Machine-learning estimates, not calculations

When hexagonal Mg(10$\bar{1}$1) grown on tetragonal TaP(103) is calculated with surrogate r²SCAN+rVV10, the work of separation is 1.86 J/m². When a TiAl(101)/MoN(10$\bar{1}$0) stack is calculated with surrogate r²SCAN+rVV10 (remark: this method has passed no lab check, and failed one on pairs that react), the work of separation is 3.42 J/m². When P63/mmc NiSb(10-11) on Pm-3m YPt3(110) is calculated with surrogate r²SCAN+rVV10, the work of separation is 3.15 J/m². We ran surrogate r²SCAN+rVV10 on tetragonal NbP(101) grown on cubic InP(110) (remark: this method failed a lab check: work of separation) and found that its work of separation is 1.91 J/m². We ran surrogate r²SCAN+rVV10 on hexagonal MoTe$_{2}$(0001) grown on orthorhombic Sr$_{2}$PdO$_{3}$(101) and found that its work of separation is 0.53 J/m². We ran surrogate r²SCAN+rVV10 on tetragonal Ba$_{2}$Nb$_{5}$O$_{9}$(001) grown on orthorhombic Ba$_{3}$P$_{4}$(100) (remark: this method failed a lab check: work of separation) and found that its work of separation is 0.93 J/m². We ran surrogate r²SCAN+rVV10 on hexagonal Sc$_{5}$Ge$_{3}$(0001) grown on hexagonal V$_{2}$AlC(0001) and found that its work of separation is 3.88 J/m². When fcc Pd(110) grown on hexagonal Ru(10$\bar{1}$1) is calculated with surrogate r²SCAN+rVV10, the work of separation is 4.2 J/m². When B2 ErMg(100) grown on cubic ZrRh$_{3}$(110) is calculated with surrogate r²SCAN+rVV10, the work of separation is 4.4 J/m². When cubic LaPb$_{3}$(111) grown on WC-type MoP(0001) is calculated with surrogate r²SCAN+rVV10, the work of separation is 2.83 J/m². We ran surrogate r²SCAN+rVV10 on hexagonal MgTe(10$\bar{1}$0) grown on cubic RbCaF$_{3}$(100) and found that its work of separation is 0.68 J/m². We ran surrogate r²SCAN+rVV10 on fcc Rh(110) grown on orthorhombic FeAl$_{6}$(100) and found that its work of separation is 5.17 J/m². When cubic Cu$_{3}$Au(100) grown on B$_{27}$-TiB(101) is calculated with surrogate r²SCAN+rVV10, the work of separation is 3.9 J/m². We ran surrogate r²SCAN+rVV10 on orthorhombic LaYO$_{3}$(100) grown on monoclinic TiS$_{3}$(001) and found that its work of separation is 0.58 J/m². When Cmcm HfGe2(010) on I4/mmm ZrAl3(101) is calculated with surrogate r²SCAN+rVV10, the work of separation is 2.68 J/m². We ran surrogate r²SCAN+rVV10 on I4/m Nb21S8(100) on Fm-3m Ni(100) and found that its work of separation is 3.98 J/m². When palmierite-type Sr$_{3}$V$_{2}$O$_{8}$(0001) grown on trigonal SnS$_{2}$(0001) is calculated with surrogate r²SCAN+rVV10, the work of separation is 0.3 J/m². When CsCl-type PrCd(111) grown on hexagonal WS$_{2}$(0001) is calculated with surrogate r²SCAN+rVV10 (remark: this method failed a lab check: work of separation), the work of separation is 1.18 J/m². We ran surrogate r²SCAN+rVV10 on orthorhombic SiS$_{2}$(010) grown on tetragonal Cu$_{2}$ZnGeSe$_{4}$(001) and found that its work of separation is 0.4 J/m². When C15 HfMo$_{2}$(110) grown on hexagonal Ti$_{2}$InN(0001) is calculated with surrogate r²SCAN+rVV10, the work of separation is 4.35 J/m². When hexagonal WC(11$\bar{2}$0) grown on cubic SrF$_{2}$(111) is calculated with surrogate r²SCAN+rVV10 (remark: this method failed a lab check: work of separation), the work of separation is 0.69 J/m². When α2-Ti$_{3}$Al(0001) grown on bcc Li(110) is calculated with surrogate r²SCAN+rVV10, the work of separation is 1.98 J/m². When tetragonal TaO$_{2}$(110) grown on HfO$_{2}$(010) [Pbca] is calculated with surrogate r²SCAN+rVV10 (remark: this method failed a lab check: work of separation), the work of separation is 1.78 J/m². When hexagonal Zr$_{5}$Al$_{3}$C(0001) grown on C15 YNi$_{2}$(111) is calculated with surrogate r²SCAN+rVV10, the work of separation is 4.02 J/m². When B2 HoMg(100) grown on hexagonal Nb$_{2}$AlC(0001) is calculated with surrogate r²SCAN+rVV10, the work of separation is 3.24 J/m². We ran surrogate r²SCAN+rVV10 on cubic FeNi$_{3}$(110) grown on SiO$_{2}$(100) [P4$_{1}$2$_{1}$2] (remark: this method failed a lab check: work of separation) and found that its work of separation is 2.59 J/m². We ran surrogate r²SCAN+rVV10 on cubic TaC(100) grown on cubic SnF$_{3}$(100) (remark: this method failed a lab check: work of separation) and found that its work of separation is 1.05 J/m². When hexagonal FeSn(10$\bar{1}$0) grown on fcc Cu(100) is calculated with surrogate r²SCAN+rVV10, the work of separation is 2.36 J/m². When α-Ti$_{2}$Se(110) grown on monoclinic Pt$_{6}$Si$_{5}$(001) is calculated with surrogate r²SCAN+rVV10, the work of separation is 3.44 J/m². We ran surrogate r²SCAN+rVV10 on tetragonal W$_{2}$B(101) grown on orthorhombic YGe(111) and found that its work of separation is 3.39 J/m². When scheelite-type SrZnF$_{4}$(001) grown on cubic GaP(100) is calculated with surrogate r²SCAN+rVV10, the work of separation is 1.08 J/m². We ran surrogate r²SCAN+rVV10 on chalcopyrite MgGeAs$_{2}$(001) grown on antiperovskite K$_{3}$OI(100) and found that its work of separation is 1.08 J/m².